{"formula": "interface of AlₓGa₁₋ₓSb (x = 0.625) with AlₓGa₁₋ₓSb (x = 0.8125) grown on In₀.₃₇₅Al₀.₆₂₅Sb(001)", "xc": "ML-HSE06+SOC", "remark": "this method failed a lab check", "electron barrier from the first layer into the second [eV]": 0.06}
{"formula": "interface of InₓGa₁₋ₓAs (x = 0.25) with In₀.₅Al₀.₅As₀.₄₃₇₅P₀.₅₆₂₅ grown on In₀.₁₂₅Ga₀.₈₇₅As(110)", "xc": "ML-HSE06+SOC", "remark": "this method failed a lab check", "electron barrier from the first layer into the second [eV]": 0.48}
{"formula": "interface of HgₓMg₁₋ₓS (x = 0.125) with Si₁₋ₓGeₓ (x = 0.53125) grown on Si₀.₂₅Ge₀.₇₅(001)", "xc": "ML-HSE06+SOC", "remark": "this method failed a lab check", "electron barrier from the first layer into the second [eV]": -0.11}
{"formula": "Si0.9375Ge0.0625/Si on Si0.25Ge0.75(110)", "xc": "ML-HSE06+SOC", "remark": "this method failed a lab check", "electron barrier from the first layer into the second [eV]": -0.03}
{"formula": "interface of In₀.₁₂₅Ga₀.₈₇₅As₀.₆₂₅Sb₀.₃₇₅ with GaAs₁₋ₓSbₓ (x = 0.3125) grown on ZnS₀.₅Te₀.₅(001)", "xc": "ML-HSE06+SOC", "remark": "this method failed a lab check", "electron barrier from the first layer into the second [eV]": 0.05}
{"formula": "interface of Al₀.₃₇₅Ga₀.₆₂₅Sb₀.₄₃₇₅P₀.₅₆₂₅ with InₓGa₁₋ₓAs (x = 0.6875) grown on GaAs(001)", "xc": "ML-HSE06+SOC", "remark": "this method failed a lab check", "electron barrier from the first layer into the second [eV]": -0.77}
{"formula": "interface of AlSb with Al₀.₅₆₂₅Ga₀.₄₃₇₅As₀.₂₅Sb₀.₇₅ grown on InAs(001)", "xc": "ML-HSE06+SOC", "remark": "this method failed a lab check", "electron barrier from the first layer into the second [eV]": -0.11}
{"formula": "interface of GaP with AlAs₁₋ₓPₓ (x = 0.375) grown on AlAs₀.₈₁₂₅P₀.₁₈₇₅(110)", "xc": "ML-HSE06+SOC", "remark": "this method failed a lab check", "electron barrier from the first layer into the second [eV]": -0.15}
{"formula": "In0.1875Ga0.8125As0.375P0.625/In0.8125Ga0.1875P on Ge(110)", "xc": "ML-HSE06+SOC", "remark": "this method failed a lab check", "electron barrier from the first layer into the second [eV]": -0.15}
{"formula": "Al0.5625Ga0.4375As/In0.5Al0.1875Ga0.3125P on ZnS0.375Te0.625(110)", "xc": "ML-HSE06+SOC", "remark": "this method failed a lab check", "electron barrier from the first layer into the second [eV]": -0.17}
{"formula": "interface of AlSb with GaAs₁₋ₓSbₓ (x = 0.75) grown on GaSb(001)", "xc": "ML-HSE06+SOC", "remark": "this method failed a lab check", "electron barrier from the first layer into the second [eV]": -0.73}
{"formula": "interface of InₓGa₁₋ₓP (x = 0.75) with Zn₀.₈₁₂₅Cd₀.₁₈₇₅Se₀.₅₆₂₅S₀.₄₃₇₅ grown on Zn₀.₇₅Cd₀.₂₅Se(001)", "xc": "ML-HSE06+SOC", "remark": "this method failed a lab check", "electron barrier from the first layer into the second [eV]": 0.13}
{"formula": "interface of AlAs with AlₓGa₁₋ₓAs (x = 0.5) grown on Al₀.₇₅Ga₀.₂₅As(001)", "xc": "ML-HSE06+SOC", "remark": "this method failed a lab check", "electron barrier from the first layer into the second [eV]": 0.27}
{"formula": "interface of ZnSe with AlₓGa₁₋ₓSb (x = 0.9375) grown on GaAs(001)", "xc": "ML-HSE06+SOC", "remark": "this method failed a lab check", "electron barrier from the first layer into the second [eV]": -0.02}
{"formula": "interface of In₀.₁₈₇₅Ga₀.₈₁₂₅As₀.₃₁₂₅Sb₀.₆₈₇₅ with AlₓGa₁₋ₓSb (x = 0.0625) grown on InAs(001)", "xc": "ML-HSE06+SOC", "remark": "this method failed a lab check", "electron barrier from the first layer into the second [eV]": 0.41}
{"formula": "interface of In₀.₀₆₂₅Al₀.₉₃₇₅As₀.₅₆₂₅P₀.₄₃₇₅ with In₀.₃₁₂₅Ga₀.₆₈₇₅As₀.₃₁₂₅P₀.₆₈₇₅ grown on GaAs(110)", "xc": "ML-HSE06+SOC", "remark": "this method failed a lab check", "electron barrier from the first layer into the second [eV]": 0.05}
{"formula": "Zn0.1875Mg0.8125Se0.6875Te0.3125/InP on Hg0.6875Zn0.3125Se(001)", "xc": "ML-HSE06+SOC", "remark": "this method failed a lab check", "electron barrier from the first layer into the second [eV]": -0.82}
{"formula": "interface of Al₀.₀₆₂₅Ga₀.₉₃₇₅As₀.₅Sb₀.₅ with In₀.₅₆₂₅Al₀.₄₃₇₅As₀.₆₂₅P₀.₃₇₅ grown on InP(001)", "xc": "ML-HSE06+SOC", "remark": "this method failed a lab check", "electron barrier from the first layer into the second [eV]": 0.06}
{"formula": "interface of GaAs₁₋ₓSbₓ (x = 0.0625) with Zn₀.₃₁₂₅Cd₀.₄₃₇₅Mg₀.₂₅S grown on GaAs(110)", "xc": "ML-HSE06+SOC", "remark": "this method failed a lab check", "electron barrier from the first layer into the second [eV]": -0.12}
{"formula": "InAs0.4375P0.5625/In0.25Al0.75As0.5625Sb0.4375 on GaAs0.8125Sb0.1875(001)", "xc": "ML-HSE06+SOC", "remark": "this method failed a lab check", "electron barrier from the first layer into the second [eV]": 0.67}
{"formula": "interface of AlN with In₀.₀₆₂₅Al₀.₈₁₂₅Ga₀.₁₂₅N grown on GaN(0001)", "xc": "ML-HSE06+SOC", "remark": "this method failed a lab check", "electron barrier from the first layer into the second [eV]": -0.63}
{"formula": "interface of Si₁₋ₓGeₓ (x = 0.5) with Si₁₋ₓGeₓ (x = 0.8125) grown on Ge(110)", "xc": "ML-HSE06+SOC", "remark": "this method failed a lab check", "electron barrier from the first layer into the second [eV]": 0.13}
{"formula": "interface of Ge with AlAs₁₋ₓPₓ (x = 0.25) grown on InSb(001)", "xc": "ML-HSE06+SOC", "remark": "this method failed a lab check", "electron barrier from the first layer into the second [eV]": 0.62}
{"formula": "interface of GaAs₁₋ₓSbₓ (x = 0.625) with In₀.₃₇₅Al₀.₆₂₅As₀.₆₈₇₅Sb₀.₃₁₂₅ grown on InP(110)", "xc": "ML-HSE06+SOC", "remark": "this method failed a lab check", "electron barrier from the first layer into the second [eV]": 0.21}
{"formula": "interface of In₀.₃₁₂₅Ga₀.₆₈₇₅As₀.₁₈₇₅P₀.₈₁₂₅ with CdₓMg₁₋ₓSe (x = 0.0625) grown on GaAs₀.₅₆₂₅P₀.₄₃₇₅(001)", "xc": "ML-HSE06+SOC", "remark": "this method failed a lab check", "electron barrier from the first layer into the second [eV]": 0.01}
{"formula": "interface of Si₁₋ₓGeₓ (x = 0.5) with Si₀.₁₂₅Ge₀.₇₅Sn₀.₁₂₅ grown on Si₀.₇₅Ge₀.₂₅(001)", "xc": "ML-HSE06+SOC", "remark": "this method failed a lab check", "electron barrier from the first layer into the second [eV]": 0.04}
{"formula": "interface of Al₀.₄₃₇₅Ga₀.₅₆₂₅P₀.₆₈₇₅Sb₀.₃₁₂₅ with Al₀.₂₅Ga₀.₇₅As₀.₈₁₂₅Sb₀.₁₈₇₅ grown on AlAs₀.₈₇₅Sb₀.₁₂₅(001)", "xc": "ML-HSE06+SOC", "remark": "this method failed a lab check", "electron barrier from the first layer into the second [eV]": -0.02}
{"formula": "interface of Cd₀.₃₁₂₅Mg₀.₆₈₇₅S₀.₆₂₅Te₀.₃₇₅ with InP grown on InP(001)", "xc": "ML-HSE06+SOC", "remark": "this method failed a lab check", "electron barrier from the first layer into the second [eV]": -0.56}
{"formula": "interface of In₀.₈₁₂₅Al₀.₁₈₇₅As₀.₈₇₅P₀.₁₂₅ with AlAs₁₋ₓSbₓ (x = 0.25) grown on GaSb(001)", "xc": "ML-HSE06+SOC", "remark": "this method failed a lab check", "electron barrier from the first layer into the second [eV]": 0.60}
{"formula": "interface of HgₓMg₁₋ₓTe (x = 0.375) with CdₓMg₁₋ₓTe (x = 0.9375) grown on CdTe(001)", "xc": "ML-HSE06+SOC", "remark": "this method failed a lab check", "electron barrier from the first layer into the second [eV]": 0.04}
{"formula": "interface of GaAs₁₋ₓSbₓ (x = 0.5) with GaP₁₋ₓSbₓ (x = 0.875) grown on AlAs₀.₅₅Sb₀.₄₅(001)", "xc": "ML-HSE06+SOC", "remark": "this method failed a lab check", "electron barrier from the first layer into the second [eV]": 0.33}
{"formula": "InAs0.875Sb0.125/Al0.75Ga0.25Sb on InAs(110)", "xc": "ML-HSE06+SOC", "remark": "this method failed a lab check", "electron barrier from the first layer into the second [eV]": 1.29}